Values estimated by a neural network for known or invented materials:

Task: estimate the ML-r2SCAN result for amorphous Mg55Si38Hf7 oxynitride with 46% N (remark: a learned potential made the glass).
Answer: static dielectric constant 11

Q: What does ML-r2SCAN give for amorphous Nb₂O₅-Ta₂O₅-Al₂O₃-In₂O₃ (33 mol% Ta₂O₅, 22 mol% Al₂O₃ and 4 mol% In₂O₃, balance Nb₂O₅) (remark: a learned potential made the glass)?
A: The static dielectric constant is 16.

Q: What does ML-r2SCAN give for amorphous Si85B15 at 2.433 g/cm³ (remark: a learned potential made the glass)?
A: The static dielectric constant is 20.

Task: estimate the ML-r2SCAN result for amorphous B₀.₄₅Si₀.₂₉Zr₀.₂₆O₁.₀₄N₀.₄₉ (remark: a learned potential made the glass).
Answer: static dielectric constant 9

Q: What does ML-r2SCAN give for amorphous Al₂O₃-doped SiO₂ (5.8 mol% Al₂O₃) (remark: a learned potential made the glass)?
A: The static dielectric constant is 4.0.

Q: What does ML-r2SCAN give for amorphous Al38Hf32Pt30 oxide (remark: a learned potential made the glass)?
A: The static dielectric constant is 14.

Q: What does ML-r2SCAN give for amorphous Ir80Si20 oxynitride with 50% N (remark: a learned potential made the glass)?
A: The static dielectric constant is 17.

Q: What does ML-r2SCAN give for amorphous In60W21As19 oxide (remark: a learned potential made the glass)?
A: The static dielectric constant is 14.

Q: What does ML-r2SCAN give for amorphous Si57Fe29La14 oxynitride with 13% N (remark: a learned potential made the glass)?
A: The static dielectric constant is 10.

Q: What does ML-r2SCAN give for amorphous Fe78Hf22 oxide (remark: a learned potential made the glass)?
A: The static dielectric constant is 17.

Q: What does ML-r2SCAN give for amorphous Si₀.₉₅B₀.₀₅O₀.₈₁N₀.₇₈ (remark: a learned potential made the glass)?
A: The static dielectric constant is 6.0.

Q: What does ML-r2SCAN give for amorphous Nb₂O₅-HfO₂-TeO₂ (38.2 mol% HfO₂ and 9.2 mol% TeO₂, balance Nb₂O₅) (remark: a learned potential made the glass)?
A: The static dielectric constant is 21.

Task: estimate the ML-r2SCAN result for amorphous Ta₂O₅-La₂O₃-HfO₂ (23 mol% HfO₂ and 14.2 mol% La₂O₃, balance Ta₂O₅) (remark: a learned potential made the glass).
Answer: static dielectric constant 19

Q: What does ML-r2SCAN give for amorphous La₀.₈₈Sc₀.₀₉Al₀.₀₃O₁.₅ (remark: a learned potential made the glass)?
A: The static dielectric constant is 26.

Q: What does ML-r2SCAN give for amorphous Al73Ni16P11 oxide (remark: a learned potential made the glass)?
A: The static dielectric constant is 8.

Q: What does ML-r2SCAN give for amorphous In₂O₃-Ga₂O₃-ZnO-SiO₂ (17.4 mol% ZnO, 15.7 mol% Ga₂O₃ and 8.7 mol% SiO₂, balance In₂O₃) (remark: a learned potential made the glass)?
A: The static dielectric constant is 15.

Q: What does ML-r2SCAN give for amorphous P₂O₅-Al₂O₃-GeO₂ (34.9 mol% Al₂O₃ and 16.5 mol% GeO₂, balance P₂O₅) (remark: a learned potential made the glass)?
A: The static dielectric constant is 5.0.

Task: estimate the ML-r2SCAN result for amorphous Al₂O₃-HfO₂-Y₂O₃ (31.2 mol% Al₂O₃ and 10.6 mol% Y₂O₃, balance HfO₂) (remark: a learned potential made the glass).
Answer: static dielectric constant 15

Task: estimate the ML-r2SCAN result for amorphous MgO-Al₂O₃-ZnO (32 mol% ZnO and 18.3 mol% Al₂O₃, balance MgO) (remark: a learned potential made the glass).
Answer: static dielectric constant 10

Q: What does ML-r2SCAN give for amorphous Si₀.₅₃C₀.₂₈H₀.₁₉ (2.045 g/cc) (remark: a learned potential made the glass)?
A: The static dielectric constant is 11.

Q: What does ML-r2SCAN give for amorphous GeO₂-SiO₂-ZnO (25 mol% SiO₂ and 6 mol% ZnO, balance GeO₂) (remark: a learned potential made the glass)?
A: The static dielectric constant is 5.4.

Task: estimate the ML-r2SCAN result for amorphous B₀.₃₂N₀.₃₅H₀.₃₃ (2.009 g/cc) (remark: a learned potential made the glass).
Answer: static dielectric constant 5.5

Task: estimate the ML-r2SCAN result for amorphous La45Bi29Ti26 oxide (remark: a learned potential made the glass).
Answer: static dielectric constant 24

Q: What does ML-r2SCAN give for amorphous Se₅₅Al₂₇Bi₁₈ (remark: a learned potential made the glass)?
A: The static dielectric constant is 15.